README: all listed values are machine-learned estimates of what the stated method would give and should not be cited as calculations or measurements. Some random noise has been added.

When Zn substituting for Si at the interface of Os (hcp) on Si(100) (remark: an idealized interface) is treated with ML-estimated DFT-r2SCAN, the energy of segregation (dopant at the optimal interface site minus dopant in the semiconductor) is about -1.5 eV.
At the ML-estimated DFT-r2SCAN level, the solute segregation energy (energy with the dopant at its preferred interface site less that with it in the semiconductor) for Au at an interstitial site located at the Si(100)/a-SiO2 boundary (remark: an idealized interface; a learned potential made the glass) is -0.3 eV.
This section concerns the Ru_i defect at the buried interface of Hf3Si2 (U3Si2 type)-covered Si(111) (remark: an idealized interface), whose dopant segregation energy (positive if the dopant prefers the semiconductor interior to every interface site) in ML-estimated DFT-r2SCAN is -3.22 eV.
The ML-estimated DFT-r2SCAN functional places the interfacial segregation energy (energy at the preferred interface site, taking the semiconductor interior as zero) for one Al atom in an interstitial position at the interface of Si(111) with an overlayer of Pd2Ge (remark: an idealized interface) at -3.2 eV.
We consider interstitial Na at an interface site in the Ca2In/Ge(110) stack (remark: an idealized interface), for which the ML-estimated DFT-r2SCAN energy of segregation (dopant at the optimal interface site minus dopant in the semiconductor) is -0.60 eV.
With exchange and correlation described by ML-estimated DFT-r2SCAN, the best-site segregation energy for the a-In0.9P0.1O1.6/Si(100) interface with S at an interstitial site (remark: an idealized interface; a learned potential made the glass) is -1.5 eV.
For the Sn_Si substitutional defect at the interface between Ir (fcc) and Si(110) (remark: an idealized interface), the interfacial segregation energy expected from ML-estimated DFT-r2SCAN is -0.4 eV.
Question: For one Al atom in an interstitial position at the Pb/SiGe(110) interface (remark: an idealized interface), what is the interfacial segregation energy (energy at the preferred interface site, taking the semiconductor interior as zero) in ML-estimated DFT-r2SCAN? Answer: about -2.5 eV.
Modelling As on a host lattice site at the Tl (hcp)/Si(100) interface (remark: an idealized interface) with ML-estimated DFT-r2SCAN, one finds that the interfacial segregation energy is -1.4 eV.
Within ML-estimated DFT-r2SCAN, the segregation energy per atom (most stable interface position minus a position inside the semiconductor) for S substituting for Si where TiN meets Si(111) (remark: an idealized interface) comes to about -2.9 eV.
